Formula	Space group	System	Method	Remark	Result
ordered Hf₀.₅Ti₀.₅O₂	I4₁/a	-	ML-r²SCAN	-	predicted E_gap 3.7 eV
As1 Ni1 Pt2	Amm2	-	ML-HSE06	-	predicted E_gap 0.0 eV
crystalline TiCaN₂/HfO₂ gate stack, interfacial oxygen 4.5 nm⁻²	-	-	ML-r²SCAN	a learned potential made the glass	unrelaxed work of separation 4.0 J/m²
amorphous Mg51Si49 oxynitride with 20% N	-	-	ML-r²SCAN	a learned potential made the glass	per-atom formation energy -2.5 eV per atom
Au5 Mg1 Pd2	Pbam	-	ML-r²SCAN	-	predicted E_gap 0.0 eV
Al4 Ga2 Ir3 O18	Pnma	(012) slab	ML-r²SCAN	-	ionization potential 6.9 eV
Cs2 Mg3 Te4	Ibam	-	ML-HSE06	-	predicted E_gap 3.3 eV
Ge1 Na4 Se4	Pa3̄	-	ML-r²SCAN	-	clamped-ion dielectric permittivity ε(∞) 4.3
Sr3PtP2	Pnma	(101) surface	ML-r2SCAN+rVV10	-	surface energy per unit area 0.7 J/m²
amorphous SiO₂/HfO₂ with a mixed-oxide dipole layer (50% Sm, 50% Te)	-	-	ML-r²SCAN	a learned potential made the glass; this method failed a lab check; the HfO2 is largely crystalline	ΔV_T -0.53 V
Fe1 Mn1 O4 Sc1	Pmc2₁	-	ML-r2SCAN+U	-	bulk modulus 167 GPa
monolayer MoSSe (Se side down) on an IrO₂(110) electrode	-	-	ML-r2SCAN+rVV10 with HSE06 band edges	this method failed a lab check	E_c − E_F at the interface 1.7 eV
SrCa3Pd	Fm-3m	-	ML-r²SCAN	-	plasma frequency 3.0 eV
ScOsO4	P-1	-	ML-r²SCAN	-	average lattice thermal conductivity κ_L at 300 K without isotope scattering (Boltzmann transport equation, r2SCAN) 12 W/(m K)
Ba1 Cu1 Sb2	P4/nmm	(101) slab	ML-r2SCAN+rVV10	-	work function 4.3 eV
Fd3̄m C(110) contacted by I4/mmm VNi₃(001), fit 4	-	-	ML-r2SCAN+rVV10 with HSE06 band edges	this method failed a lab check	E_c − E_F at the interface 4.3 eV